Provenance: each value below was estimated by a machine-learned model emulating the named method, and none was calculated or measured. Some random noise has been added.

The energy of segregation (dopant at the optimal interface site minus dopant in the semiconductor) that surrogate r²SCAN assigns to C at an interstitial site at the Si (111) face beneath a layer of Pt (remark: an idealized interface) is about -3.2 eV.
Next is interstitial H at the Si (100) face beneath a layer of Sn0.6Zn0.4O1.6 (remark: an idealized interface; a learned potential made the glass), where surrogate r²SCAN puts the segregation energy (minimum dopant energy over interface sites minus its energy within the semiconductor) at about -1.99 eV.
Modelling a sulfur vacancy adjacent to a carbon dopant on a zinc site in zinc-blende ZnS (F4̄3m, no. 216) with surrogate HSE, one finds that the E_b for neutral defects (positive if bound) is 2.1 eV.
System: the complex formed by interstitial Sc and O-site N (Sc_i–N_O) in rhombohedral LAO; functional: surrogate HSE; pair binding energy (neutral pair from neutral constituents, energy released on pairing): 4.51 eV.
This section concerns Au (111) on rock salt-structured HfN (110) with 5.5 O atoms per square nanometre between them (remark: this method has passed no lab check, and failed one on pairs that react), whose work of adhesion (energy per area to part the interface into relaxed surfaces, leaving the impurity where the energy is lower) in surrogate r²SCAN+rVV10 is 0.92 J/m^2.
The impurity-modified work of separation obtained with surrogate r²SCAN for B-terminated aluminium diboride-structured ZrB2 (0001) covered first with P at a coverage of 0.38 ML and then with Ru (0001) (remark: not checked against measurements) is 1.9 J/m^2.
The entry for the Mo (110)-on-TaN (001) (rock salt type) interface carrying B at 13.5 atoms per nm² (remark: not checked against measurements) records the surrogate r²SCAN work of separation as about 2.36 J/m^2.
The interface segregation energy that surrogate r²SCAN assigns to the Te-on-Si substitution at the boundary between SiGe (100) and a film of Ta5Si3 (relaxed from COD 1528331) (remark: an idealized interface) is -2.62 eV.
Question: For an interface holding a sheet density of 7.9e14 Zr atoms per cm² between Ru (0001) and B-type pentoxide-structured Nb2O5 (111) (remark: this method failed a lab check: a work of adhesion's change between two substrates), what is the film-substrate work of separation (including relaxation, with the impurity remaining on the surface where it is more stable) in surrogate r²SCAN+rVV10? Answer: 3.5 J/m^2.
